Note: every value here is a machine-learned estimate of the named method's result; none was calculated or measured. Some random noise has been added.

Density functional theory with ML-r2SCAN puts the separation energy per unit area (after relaxation, impurity kept on the side that minimizes the energy) for an overlayer of Ag(001) on rutile-type IrO2(100) with C at 2.4 atoms per nm² at the buried interface (remark: not checked against measurements) at 0.8 J/m2.
With exchange and correlation described by ML-HSE06, the binding energy (separated minus paired, all defects neutral) for Co on the Sc sublattice and Sb at a site normally held by Sc side by side in Sc2O3 is 0.6 eV.
For V(110) deposited over 13.5 Mn atoms per square nanometre on LiTaO3(10-10) (lithium niobate structure) (remark: this method failed a lab check: a work of adhesion's change between two substrates), ML-r2SCAN+rVV10 gives the relaxed separation work (lower of the values for leaving the impurity on the film or on the substrate) as about 2.05 J/m².
The table lists the ML-r2SCAN relaxed film-substrate work of separation for the Cu(111)/SrF2(110) (fluorite structure) interface after the addition of an amount of H equivalent to 0.28 ML (remark: not checked against measurements) as 0.4 J/m².
The ML-r2SCAN+rVV10 prediction for the relaxed work of separation of Ba(110) on fluorite-type ThO2(111) with 6.6 atoms of O per square nanometre where the two meet (remark: this method failed a lab check: a work of adhesion's change between two substrates) is 0.6 J/m².
Applied to the Ti interstitial attached to a vacancy whose nearest neighbours include one Ga in germanium, ML-HSE06 gives the neutral-interstitial binding energy as 2.8 eV.
The value we adopt for the ML-HSE06 association energy (energy released on pairing, with all species neutral) of a defect pair in monolayer MoS2 with Br substituting for S next to one Pt atom in place of a host Mo atom is 2.4 eV.
Method: ML-HSE06; property: binding energy (energy released when two neutral defects form a neutral pair); structure: the Cd_Ga substitutional defect and In on the Ga sublattice in adjacent positions in the β-Ga2O3 lattice; value: 0.6 eV.
Going by ML-r2SCAN+rVV10, the work of adhesion (energy per area to part the interface into relaxed surfaces, leaving the impurity where the energy is lower) for Ag(111) in contact with Ca-ended orthorhombic perovskite-type CaTiO3(010) across an interface containing 2.6e14 H atoms per square centimetre (remark: this method failed a lab check: a work of adhesion's change between two substrates) should be 0.89 J/m2.
With ML-r2SCAN, the solute segregation energy (energy with the dopant at its preferred interface site less that with it in the semiconductor) for an extra W atom between lattice sites at the interface between Pd2Ge and Si(111) (remark: an idealized interface) is about -1.95 eV.
Our ML-r2SCAN estimate of the interface segregation energy (lowest-energy interface site minus semiconductor bulk site) for the Mg-on-Si substitution at the boundary between SiGe(110) and a film of Pt3Si (remark: an idealized interface) is about -2.1 eV.
If ML-r2SCAN is used for the SrSi (relaxed from COD 1538529)/SiGe(110) interface with P occupying one Si site (remark: an idealized interface), the resulting segregation energy (final minus initial energy as the dopant leaves the semiconductor interior for the best interface site) is about -1.6 eV.
The ML-r2SCAN+rVV10 number for the separation energy per unit area (after relaxation, impurity kept on the side that minimizes the energy) of a layer of Rh(111) on a substrate of monazite-type LaPO4(010) with 4.6 atoms/nm² of F sandwiched between them (remark: this method failed a lab check: a work of adhesion's change between two substrates) is about 1.2 J/m2.
In ML-r2SCAN, the relaxed work of separation (impurity left on the energetically preferred surface) associated with the Au(001)/Ni2B(112) (CuAl2 structure) junction incorporating a sheet density of 4.7e14 O atoms per cm² (remark: not checked against measurements) is about 0.8 J/m².
